Estimated by a model fitted to DFT

[surrogate HSE06] theta-Al2O3, interstitial Cu next to interstitial Na (remark: shallow levels aren't counted): ε(+4/+3) − E_V = 0.07 eV
[ML-estimated HSE06] o-HfO2 in Pca21, Hf vacancy beside Li in place of one Hf atom (remark: shallow levels aren't counted): energy of the -3/-5 transition above the valence band top = 2.31 eV
[surrogate HSE06] baddeleyite (ZrO2), Ge at a site normally held by Zr and the W-on-Zr substitution on neighbouring sites (remark: shallow levels aren't counted): ε(+1/-1) above the valence band maximum = 3.55 eV
[ML-HSE06] silicon, nearest-neighbour configuration of an extra Cu atom between lattice sites and P occupying one Si site (remark: shallow levels aren't counted): +1/0 charge-state transition energy above the VBM = 0.74 eV